Crystal	Space group	Case	Functional	Remark	Result
Sm2Rh6P3	I4_1/amd	-	ML-r2SCAN	-	density of states at the Fermi level with spin-orbit coupling 0.49 per eV per atom
V2Ni3Zn2	R-3m	-	ML-r2SCAN	-	elastic modulus c11 275 GPa
Cu6AuW	P-6m2	-	ML-r2SCAN	-	CIELAB lightness L* 84
Ba6Co(CN2)2N3	P2_12_12	at 300 K	ML-r2SCAN	-	percentage contribution of tunneling to thermal conductivity 28
Cr2In6FeOs4W3	P-62m	-	ML-r2SCAN	-	imaginary part of the dielectric constant due to interband transitions at 3 eV 19
SrPr2O4	P-43m	-	ML-r2SCAN	-	vib. free energy (200 K) 31 meV per atom
K3Li3Y2F12	Ia-3d	-	ML-r2SCAN	-	first-moment Debye temperature 488 K
Tl3YSc2Te6	C2/m	-	ML-r2SCAN+rVV10 shifted to the HSE06 gap	-	direct-transition absorption onset at α = 10 × 10⁴ cm⁻¹ 2.4 eV
Ba6IrP	P-31m	-	ML-r2SCAN+rVV10	-	magnetic moment per atom 0.09 μ_B/atom
Sr2Ca2O5	Ima2	-	ML-r2SCAN+U shifted to the HSE06 gap	-	direct-transition absorption onset at α = 10 × 10⁴ cm⁻¹ 5.6 eV
Y8Mg9Cu6Ni2Ag3	P-31m	-	ML-r2SCAN	-	imaginary part of the dielectric constant due to interband transitions at 1.25 eV 22
V3Zn	Cmmm	-	ML-r2SCAN	-	reflectivity at the dip 51 %
Ni12Pt3Al	P4/mmm	-	ML-r2SCAN	-	total DOS at the Fermi energy 1.1 per eV per atom
CaNb4O11(11-20) (P6_322) with a rhombohedral KPrO2(0001) overlayer	-	-	ML-r2SCAN+rVV10	-	interfacial dipole -3.7 eV
YAuRu2O6	P1	-	ML-r2SCAN	-	wavelength of the dip in reflectivity 543 nm
Sr2IrGa2	C2/m	-	ML-r2SCAN	-	modulus of elasticity in tension 57 GPa
ZrRhIrMg	I-4m2	-	ML-r2SCAN	-	elastic modulus c66 100 GPa
Ni3GeBi	Cm	-	ML-r2SCAN	-	volume-normalized absorption cross section of a small nanosphere in water (700–1350 nm) 4.6 μm²/μm³
V(110)/γ-LiAlO2-structured LiAlO2(100) interface	-	-	ML-r2SCAN+rVV10	this method failed a lab check	metal–substrate work of adhesion Wa (not exceeding 2σ_metal) 1.1 J m-2
Mg2Pd8Al	C2/m	-	ML-r2SCAN	-	elastic modulus c33 221 GPa
TiScGe2Sb2	P4mm	-	ML-r2SCAN	-	imaginary part of the dielectric constant due to interband transitions at 3 eV 23
TaPtIn	F-43m	at 300 K	ML-r2SCAN	-	4ph percentage of the scattering rate of heat-carrying modes 4.2
Li2LaSb2IrS2O5	Pbcm	-	ML-r2SCAN shifted to the HSE06 gap	-	index of refraction along c at a wavelength of 589 nm 2.7
RhSnS	P2_1/c	Cl substituting for S, in the growth that favours it most	ML-r2SCAN with HSE06 band edges	further charges may be stable	formation energy E_f of the defect with charge -1 for a Fermi level at the top of the valence band 2.2 eV
YRhNiGe2	P4/nmm	-	ML-r2SCAN	-	total DOS at the Fermi energy 0.33 per eV per atom
CeMn2Si2	I4/mmm	-	ML-r2SCAN	-	quasi-static Q_LSPR (−ε1/ε2) at 633 nm 0.0
Cu4AuGa	Pmmn	-	ML-r2SCAN	-	imaginary part of the dielectric constant due to interband transitions at 1.5 eV 9
AgRuO3	Pmmm	-	ML-r2SCAN	-	real dielectric function ε1(633 nm) 2
Na5YAgCl9	P2/c	-	ML-r2SCAN	-	vib. free energy (100 K) 20 meV per atom
MnIn2TeS3	P1	-	ML-r2SCAN+rVV10	-	vib. free energy (50 K) 31 meV per atom
Sr4GeO7	P2_1	-	ML-r2SCAN and HSE06	-	largest longitudinal piezoelectric stress constant 0.4 C/m2
LaY2Rh9	R-3m	-	ML-r2SCAN	-	volume-normalized absorption cross section of a small nanosphere in water (400–700 nm) 13 μm²/μm³